These calculated values have been blurred a little, so none is exact

With approximate hybrid DFT (HSE06), we obtain for Si on Y's site next to interstitial O in cubic Y2O3 [Ia-3] (remark: the host may rearrange around Si_Y–O_i(+3)) a pair binding energy for Si_Y[+2] + O_i[+1] → (Si_Y-O_i)[+3] (positive means attraction) of 0.29 eV.

Calculations on the vacancy-B pair (V_O–B_Si) in low quartz (silicon(IV) oxide) with approximate hybrid DFT (HSE06) yield a pair binding energy for B_Si[0] + V_O[0] → (B_Si-V_O)[0] (positive means attraction) of 2.87 eV.

With approximate hybrid DFT (HSE06), we obtain for the vacancy-La pair (V_O–La_Zr) in HfZrO4 (hafnium zirconate) [Pc] (an ordered alloy) a pair binding energy for La_Zr[-1] + V_O[+1] → (La_Zr-V_O)[0] (positive means attraction) of 0.62 eV.

Calculations on the Ti-Sn pair (Ti_Hf–Sn_Hf) in monoclinic hafnium(IV) oxide with approximate hybrid DFT (HSE06) yield a pair binding energy for Fermi energy at the conduction band edge (positive means attraction) of -0.54 eV.

With approximate hybrid DFT (HSE06), we obtain for the vacancy-C pair (V_Ga–C_As) in zinc-blende gallium monoarsenide [F-43m] (remark: C_As–v_Ga can rearrange into a lower defect; v_Ga can rearrange into a lower defect) a pair binding energy for C_As[-1] + V_Ga[-2] → (C_As-V_Ga)[-3] (positive means attraction) of -0.48 eV.

With approximate hybrid DFT (HSE06), we obtain for the vacancy-vacancy pair (V_Zn–V_S) in zinc-blende ZnS a pair binding energy for neutral pair from neutral constituents (positive means attraction) of 4.23 eV.

Calculations on the vacancy-Mg pair (V_Ga–Mg_Ga) in beta-gallium sesquioxide [C2/m] with approximate hybrid DFT (HSE06) (remark: Mg_Ga–v_Ga(-1) has rearranged away from the named sites; Mg_Ga–v_Ga can rearrange into a lower defect; v_Ga can rearrange into a lower defect) yield a pair binding energy for Mg_Ga[-1] + V_Ga[0] → (Mg_Ga-V_Ga)[-1] (positive means attraction) of -0.45 eV.

With approximate hybrid DFT (HSE06), we obtain for the vacancy-N pair (V_B–N_B) in hexagonal boron nitride (remark: v_B can rearrange into a lower defect) a pair binding energy for N_B[+1] + V_B[0] → (N_B-V_B)[+1] (positive means attraction) of 3.02 eV.

Calculations on interstitial H next to interstitial H in α-Al2O3 [R-3c] with approximate hybrid DFT (HSE06) (remark: a lower state of H_i–H_i(+3) may be missing) yield a pair binding energy for H_i[+1] + H_i[+1] + h⁺ → (H_i-H_i)[+3] (positive means attraction) of 0.4 eV.

With approximate hybrid DFT (HSE06), we obtain for the N-N pair (N_i–N_C) in 4H-carborundum (remark: N_i can rearrange into a lower defect) a pair binding energy for Fermi energy at mid-gap (positive means attraction) of 1.06 eV.

Calculations on P on C's site next to Si on C's site in C [Fd-3m] with approximate hybrid DFT (HSE06) yield a pair binding energy for neutral pair from neutral constituents (positive means attraction) of -1.76 eV.

With approximate hybrid DFT (HSE06), we obtain for the Te-Au pair (Te_Si–Au_Si) in elemental silicon-I a pair binding energy for Au_Si[-1] + Te_Si[+2] → (Au_Si-Te_Si)[+1] (positive means attraction) of 1.64 eV.

With approximate hybrid DFT (HSE06), we obtain for the Zn-Be pair (Zn_Al–Be_Al) in wurtzite aluminium nitride [P63mc] a pair binding energy for Be_Al[0] + Zn_Al[-1] → (Be_Al-Zn_Al)[-1] (positive means attraction) of -0.05 eV.

With approximate hybrid DFT (HSE06), we obtain for the H-Sn pair (H_i–Sn_Ge) in zinc-blende SiGe (an ordered alloy) (remark: Sn_Ge(0) can rearrange into a lower defect) a pair binding energy for Fermi energy at mid-gap (positive means attraction) of 0.05 eV.

With approximate hybrid DFT (HSE06), we obtain for the F-La pair (F_i–La_Ca) in fluorite calcium difluoride a pair binding energy for La_Ca[+1] + F_i[0] → (La_Ca-F_i)[+1] (positive means attraction) of 0.33 eV.

With approximate hybrid DFT (HSE06), we obtain for F on O's site next to F on O's site in bixbyite In2O3 [Ia-3] a pair binding energy for F_O[+1] + F_O[+1] → (F_O-F_O)[+2] (positive means attraction) of -0.4 eV.

Calculations on C on O's site next to interstitial H in monoclinic ZrO2 [P21/c] with approximate hybrid DFT (HSE06) yield a pair binding energy for C_O[0] + H_i[+1] → (C_O-H_i)[+1] (positive means attraction) of 1.51 eV.

With approximate hybrid DFT (HSE06), we obtain for the Mg-Fe pair (Mg_Ga–Fe_Ga) in wurtzite gallium mononitride a pair binding energy for Fe_Ga[0] + Mg_Ga[0] → (Fe_Ga-Mg_Ga)[0] (positive means attraction) of 0.46 eV.

With approximate hybrid DFT (HSE06), we obtain for C on Si's site next to a vacancy of Si in beta-Si3N4 [P63/m] (remark: the host may rearrange around C_Si–v_Si(-2); C_Si–v_Si can rearrange into a lower defect; v_Si can rearrange into a lower defect) a pair binding energy for C_Si[0] + V_Si[-2] → (C_Si-V_Si)[-2] (positive means attraction) of 1.06 eV.

Calculations on the Se-C pair (Se_P–C_P) in cubic indium monophosphide [F-43m] with approximate hybrid DFT (HSE06) yield a pair binding energy for Fermi energy at the conduction band edge (positive means attraction) of 0.25 eV.

Calculations on the vacancy-Cu pair (V_O–Cu_Zn) in wurtzite zinc monoxide with approximate hybrid DFT (HSE06) yield a pair binding energy for Cu_Zn[0] + V_O[0] + e⁻ → (Cu_Zn-V_O)[-1] (positive means attraction) of 1.36 eV.

With approximate hybrid DFT (HSE06), we obtain for the Sc-Na pair (Sc_Ti–Na_Sr) in tetragonal strontium titanium trioxide (remark: sensitive to the host's soft mode; the perfect host can distort, which the reference lacks; the host may rearrange around Na_Sr–Sc_Ti(0)) a pair binding energy for neutral pair from neutral constituents (positive means attraction) of 1.27 eV.

With approximate hybrid DFT (HSE06), we obtain for the vacancy-Ga pair (V_Mg–Ga_Mg) in MgO (magnesium monoxide) [Fm-3m] a pair binding energy for Ga_Mg[+1] + V_Mg[+1] → (Ga_Mg-V_Mg)[+2] (positive means attraction) of 0.55 eV.

With approximate hybrid DFT (HSE06), we obtain for the vacancy-F pair (V_O–F_O) in HfSiO4 (hafnium(IV) silicate) [I41/amd] (remark: the host may rearrange around F_O(-1)) a pair binding energy for F_O[-1] + V_O[0] → (F_O-V_O)[-1] (positive means attraction) of 0.08 eV.

Calculations on Ag on Cd's site next to As on Te's site in zinc-blende CdTe [F-43m] with approximate hybrid DFT (HSE06) (remark: the host may rearrange around As_Te(+1)) yield a pair binding energy for Ag_Cd[0] + As_Te[+1] + h⁺ → (Ag_Cd-As_Te)[+2] (positive means attraction) of 0.58 eV.